A fitted model's guesses for known or invented materials

According to ML-r²SCAN, the (110) surface of ScHf4Mn2 (I4/mmm) has a work function of 4.05 eV.
According to ML-r²SCAN+rVV10, BaAsO3 (P2_1/c) has a bulk modulus of 46.2 GPa.
At the ML-r²SCAN+rVV10 level, Ti(0001) on top of Ta2O5(111) (B-type pentoxide type) (remark: this method failed a lab check) shows a work of separation of 3.23 J/m².
At the ML-r²SCAN+rVV10 with HSE06 band edges level, the V(110)/1L-WSi2N4 junction (remark: this method failed a lab check) shows an electron barrier of 0.46 eV.
According to ML-r²SCAN, Be3W2Ge (Cmcm) has a formation energy of -0.10 eV per atom.
At the ML-r²SCAN level, glassy germanium-antimony-selenium (52 at.% Ge, 5 at.% Sb and 43 at.% Se) (remark: a learned potential made the glass) shows a static dielectric constant of 22.2.
According to ML-r²SCAN+rVV10, a neutral sulfur vacancy defect (VS) in W2ScAgS6 (P-31c) (S-rich) has a formation energy of 3.05 eV.
At the ML-r²SCAN with HSE06's shift level, glassy antimony-selenium-sulfur (60 at.% Sb, 12 at.% Se and 28 at.% S) (remark: a learned potential made the glass; this method failed a lab check) shows an estimated Tauc gap of 0.60 eV.
At the ML-r²SCAN and r²SCAN+rVV10 level, Bi2OF4 (P21/m) shows an electronic permittivity of 3.66.
At the ML-r²SCAN with HSE06 band edges level, aluminum on the magnesium site (AlMg) in ordered MgSn0.5Ge0.5N2 (Pmn2_1) (remark: further charges may be stable) shows a transition level above valence band (+1/0) of 2.69 eV.
According to ML-r²SCAN+rVV10 with HSE06 band edges, R-3m Ba3As2O8(0001) on Pnma ScAlO3(001) has a valence offset (film less substrate) of -0.91 eV.
At the ML model of a dielectric-dependent hybrid+SOC level, the junction between Ba0.5Sr0.5Zr0.5Ti0.5O3 and Ba0.5Pb0.5Zr0.5Hf0.5O3, pseudomorphic on Ba0.5Pb0.5Zr0.5Hf0.5O3(001) (remark: this method failed a lab check) shows a hole barrier from the first layer into the second of -0.38 eV.
At the ML model of a dielectric-dependent hybrid+SOC level, the junction between LaSc0.25Ga0.75O3 and SrTi0.5Sn0.5O3, pseudomorphic on KTaO3(001) (remark: this method failed a lab check) shows an electron barrier from the first layer into the second of -1.34 eV.
According to ML-r²SCAN, Pb2Ni8Mn7F34 (I4_1md) has a mean linear thermal expansion at 300 K of 11.5 ppm/K.
At the ML-r²SCAN+rVV10 level, the (100) face of AuLa2Cs3S4 (P2_1/m) shows an ionization potential of 2.27 eV.
According to ML-r²SCAN, the (01-12) face of ordered YSc2In3Te1.5Se1.5S3 (R3m) (from the bulk band edges) has an ionization potential of 4.02 eV.